ML-r²SCAN gives rhombohedral Au7Sn2 (R-3m, rhombohedral) an intraband plasma frequency of 5.79 eV.
ML-HSE06 + SOC gives In0.25Al0.75Sb/GaSb on InAs(001) (remark: this method failed a lab check) a ΔEv (In0.25Al0.75Sb relative to GaSb) of -0.25 eV.
ML-r²SCAN predicts that Fe3InSn5 (P6/mmm) has an intraband plasma frequency of 3.80 eV.
ML-HSE06 + SOC gives the junction between ZnO and In0.125Al0.625Ga0.25N on ZnO(0001) (remark: this method failed a lab check) a ΔEv (ZnO relative to In0.125Al0.625Ga0.25N) of 0.31 eV.